Q: What does ML-r2SCAN+rVV10 give for amorphous Al64Mg28Si8 oxide (remark: a learned potential made the glass)?
A: The formation energy E_f is -3.13 eV/atom.

Task: estimate the ML-DFT-r2SCAN result for GaMg4LiAs4 in P2_1.
Answer: heat of formation -0.69 eV/atom

Task: estimate the ML-DFT-PBEsol result for NaSi2P2 in I4/mmm.
Answer: modulus of rigidity 20.3 GPa

Q: What does ML-DFT-r2SCAN give for the neutral Cu vacancy (VCu) in IrCu2O4 in Fd-3m (Cu-rich conditions)?
A: The formation energy E_f is 1.38 eV.

Q: What does ML-DFT-r2SCAN give for Cu5P2(110) surface in C2/c?
A: The workfunction is 4.73 eV.

Task: estimate the ML-DFT-r2SCAN result for the neutral O vacancy (VO) in NbYO4 in C222_1 (O-rich conditions).
Answer: formation energy E_f 5.95 eV

Q: What does ML-r2SCAN+rVV10 with HSE06 band edges give for V(110) on top of AlF3(11−20)?
A: The n-type SBH is 3.35 eV.

Q: What does ML-DFT-r2SCAN give for Cr-B-Y metallic glass (26 at.% B and 14 at.% Y, balance Cr) (remark: a learned potential made the glass)?
A: The mass density is 5.62 g/cm3.